Machine-learning estimates, not calculations

1. TiSb2(110) deposited on Pd2Ge(10-10): ML-estimated r2SCAN+rVV10 work of separation W_sep 2.38 J/m2
2. MoGe2(101) deposited on Ta2O5(110): ML-estimated r2SCAN+rVV10 (remark: this method failed a lab check: work of separation) work of separation W_sep 1.44 J/m2
3. VFeSb(100) deposited on ZnGeAs2(100): ML-estimated r2SCAN+rVV10 work of separation W_sep 2.53 J/m2
4. ZnFe2O4(111) deposited on InGaO3(0001): ML-estimated r2SCAN+rVV10 work of separation W_sep 1.82 J/m2
5. SrZrN2(10-14) deposited on Sr2SnS4(100): ML-estimated r2SCAN+rVV10 work of separation W_sep 0.7 J/m2
6. TaB(111) deposited on ZrRu(110): ML-estimated r2SCAN+rVV10 work of separation W_sep 4.87 J/m2
7. Hf3Al3C5(0001) deposited on Cd(10-11): ML-estimated r2SCAN+rVV10 work of separation W_sep 1.95 J/m2
8. BaAu2O4(101) deposited on Lu2Si2O7(110): ML-estimated r2SCAN+rVV10 work of separation W_sep 1.21 J/m2
9. P4/mmm MnPt(001) on Pm-3m PaIr3(110): ML-estimated r2SCAN+rVV10 work of separation W_sep 4.98 J/m2
10. Fm-3m NbN(100) on C2/c Cu6Sn5(110): ML-estimated r2SCAN+rVV10 work of separation W_sep 1.42 J/m2
11. Cu(111) deposited on Nb(100): ML-estimated r2SCAN+rVV10 work of separation W_sep 3.45 J/m2
12. Pmc21 ScAlN2(010) [wurtzite (10-10)] on P4mm BaTiO3(110): ML-estimated r2SCAN+rVV10 work of separation W_sep 1.69 J/m2
13. W5Si3(100) deposited on TiSe(10-10): ML-estimated r2SCAN+rVV10 work of separation W_sep 1.55 J/m2
14. Mg(0001) in contact with Sc-terminated aluminium diboride-type ScB2(0001): ML-estimated r2SCAN+rVV10 (remark: this method has passed no lab check, and failed one on pairs that react) work of separation W_sep 1.93 J/m2
15. Ga(010) on ZrN(110) (rock salt structure): ML-estimated r2SCAN+rVV10 (remark: this method has passed no lab check, and failed one on pairs that react) work of separation W_sep 2.43 J/m2
16. Sn(110) deposited on Ti6Ge5(010): ML-estimated r2SCAN+rVV10 work of separation W_sep 2.06 J/m2
17. VN(100) deposited on WSe2(0001): ML-estimated r2SCAN+rVV10 (remark: this method failed a lab check: work of separation) work of separation W_sep 0.62 J/m2
18. Pt(111) deposited on BeSe(111)A: ML-estimated r2SCAN+rVV10 (remark: this method failed a lab check: work of separation) work of separation W_sep 1.59 J/m2
19. MgB2(0001) deposited on NiAl(111): ML-estimated r2SCAN+rVV10 work of separation W_sep 4.08 J/m2
20. LuIr2(111) deposited on AlSb(111)B: ML-estimated r2SCAN+rVV10 (remark: this method failed a lab check: work of separation) work of separation W_sep 2.51 J/m2
21. NbGa3(101) deposited on rhombohedral MoS2(0001): ML-estimated r2SCAN+rVV10 (remark: this method failed a lab check: work of separation) work of separation W_sep 0.51 J/m2
22. P4/mmm TaRu(111) on P4/mmm NbIr(100): ML-estimated r2SCAN+rVV10 work of separation W_sep 6.09 J/m2
23. TbTe(100) deposited on BaPd(010): ML-estimated r2SCAN+rVV10 work of separation W_sep 0.72 J/m2
24. Fm-3m MnS(100) on Pa-3 MgTe2(100): ML-estimated r2SCAN+rVV10 work of separation W_sep 0.47 J/m2
25. P21/c Ca3WO6(001) on R-3m SrCN2(01-12): ML-estimated r2SCAN+rVV10 work of separation W_sep 0.89 J/m2
26. WC(11-20) deposited on Nb5N6(10-12): ML-estimated r2SCAN+rVV10 work of separation W_sep 3.31 J/m2
27. C2/m Hf2Te(001) on I4/mmm Mn2Au(001): ML-estimated r2SCAN+rVV10 work of separation W_sep 1.92 J/m2
28. Cs(111) deposited on MoP2(111): ML-estimated r2SCAN+rVV10 work of separation W_sep 0.95 J/m2
29. TmIn3(100) deposited on MoP(10-10): ML-estimated r2SCAN+rVV10 work of separation W_sep 2.56 J/m2
30. WN(10-10) deposited on YPO4(100): ML-estimated r2SCAN+rVV10 (remark: this method failed a lab check: work of separation) work of separation W_sep 0.67 J/m2
31. YB2(10-11) deposited on NbSe2(0001): ML-estimated r2SCAN+rVV10 work of separation W_sep 1.78 J/m2
32. Fm-3m TbAs(100) on P63/mmc Sr(10-11): ML-estimated r2SCAN+rVV10 work of separation W_sep 1.31 J/m2